Sb (0001) in contact with RuO2 (101); ML-r²SCAN+rVV10 (remark: this method failed a lab check); ideal work of separation 0.79 J/m2
KTaO3/LaScO3 on GdScO3(001); an ML model of a dielectric-dependent hybrid with spin–orbit coupling (remark: this method failed a lab check); valence band offset (KTaO3 relative to LaScO3) -0.16 eV
Ac3Fe2Ge6 [P-4m2, No. 115]; ML-DFT-r2SCAN; G 40.6 GPa
ZnTeO4(10-2) slab [P2/c, No. 13]; ML-DFT-r2SCAN; surface energy per unit area 0.94 J/m2
HoAl2Si2 [P-3m1], (10-13) surface; ML-DFT-r2SCAN; r2SCAN E_ad(H2O) -0.95 eV
amorphous gallium magnesium oxynitride (Ga0.96Mg0.04O1.058N0.281); ML-DFT-r2SCAN (remark: a learned potential made the glass); energy of formation -1.91 eV per atom
FeGe2TaO8 [I-4m2, No. 119]; ML-DFT-HSE06; estimated bandgap 3.78 eV
Pd (001) in contact with ε-TaN-structured TaN (11−20); ML-r²SCAN+rVV10 (remark: this method failed a lab check); ideal work of separation 2.69 J/m2
Tl3CaCd2F9(01-12) slab [P-3m1, No. 164]; ML-DFT-r2SCAN; surface energy per unit area 0.37 J/m2
β-Al1.25Ga0.75O3/β-Al0.75In0.5Ga0.75O3 heterostructure grown on β-Al1.25Ga0.75O3(001); an ML model of a dielectric-dependent hybrid with spin–orbit coupling (remark: this method failed a lab check); valence band offset (β-Al1.25Ga0.75O3 relative to β-Al0.75In0.5Ga0.75O3) -0.44 eV
crystalline ReZr/a-ZrO2; ML-DFT-r2SCAN (remark: a learned potential made the glass); unrelaxed W_sep 4.46 J/m2
Na3AgPdPtSe4 [Pmn21, No. 31]; ML-r²SCAN+rVV10; G 14.0 GPa
NaYO2 [P21/c, No. 14]; an ML model of an optimally tuned hybrid with spin-orbit coupling; estimated bandgap 6.41 eV
a-Si2Tb2O7/GaN; ML-r²SCAN with hybrid band edges (remark: a learned potential made the glass; this method failed a lab check; 4f levels left out); conduction band offset (Si2Tb2O7 relative to GaN) 2.78 eV
AgInSiSe4 [I-4, No. 82]; ML-GW (G0W0@r²SCAN); estimated bandgap 2.51 eV
HfAl/a-HfO2; ML-DFT-r2SCAN (remark: a learned potential made the glass; this method failed a lab check); EWF 3.59 eV
Sb2TeSe2 (0001) on top of PtGe2 (110); ML-r²SCAN+rVV10 (remark: this method failed a lab check); ideal work of separation 0.53 J/m2
BaSr3Cu8P4 [Pca21, No. 29]; ML-DFT-r2SCAN; G 35.4 GPa
TiRhCuZn [F-43m, No. 216], neutral Ti monovacancy (V(Ti)), Ti-rich conditions; ML-DFT-r2SCAN; defect formation energy 1.82 eV
a-Si0.64Sc0.27La0.09O1.82; an ML model of a learned potential; ρ 2.99 g/cm³
amorphous Co84Ta6P7Ge3; ML-DFT-r2SCAN (remark: a learned potential made the glass); formation energy E_f 0.01 eV per atom
IrAg4Mg4 [I4/mmm]; ML-DFT-r2SCAN; G 35.5 GPa
TlIn5(OH)6F12(10-2) slab [P-1, No. 2]; ML-DFT-r2SCAN; VBM depth below vacuum 8.15 eV
Al0.375Ga0.625As/Al0.25Ga0.75As0.8125P0.1875 heterostructure grown on Ge(110); ML-HSE06 with spin–orbit coupling (remark: this method failed a lab check); conduction band offset (Al0.25Ga0.75As0.8125P0.1875 relative to Al0.375Ga0.625As) -0.06 eV